ML-HSE06 predicts that Rb2NaCaMg5Bi2P3 [P-1] has a predicted least direct gap of 1.33 eV.
ML-r2SCAN predicts that orthorhombic scandium nickel carbide Sc4Ni13C4 [Cmmm] has a reflectance (633 nm) of 54.4 %.
ML-r2SCAN with HSE06 band edges gives the O_i defect in monoclinic Sc3Ga3TeO12 [Pc] (growth conditions giving the lowest defect formation energy) (remark: further charges may be stable) a formation energy with Fermi level at valence band top (charge +2) of 1.16 eV.
ML-r2SCAN gives monoclinic Sc2Zn2SbAsO2 [C2/c] (T = 300 K) a frequency below which heat is carried (50%) of 58.1 cm-1.
ML-r2SCAN+U gives a neutral O vacancy in Mg2Si4O11 [P42/nbc] a change of the net moment by a vacancy of -0.010 μB.
ML-r2SCAN gives RbV2TeO8 [Pnma] a hole density of states mass of 9.9 m_e.
ML-r2SCAN+rVV10 predicts that triclinic C16H12N2O6Cd [P-1] has a predicted least direct gap of 2.88 eV.
ML-r2SCAN predicts that the (010) surface of HfTi3 [Pmmn] has a tensile surface stress averaged over directions of 1.54 N/m.
ML-r2SCAN gives monoclinic Pb2Te3O8 [C2/c] a vibrational free energy (50 K) of 53.6 meV/atom.
ML-r2SCAN gives Mg3NbO4(O2) [C2/c] a Young's modulus of 153 GPa.
ML-r2SCAN predicts that Ta2NbAu [Ama2] has a rms Fermi velocity of 2.35 ×10⁵ m/s.
ML-r2SCAN+U shifted to the HSE06 gap predicts that orthorhombic magnesium molybdenum fluoride MgMo4F23 [Pca21] has a refractive index at 589 nm (along c) of 1.67.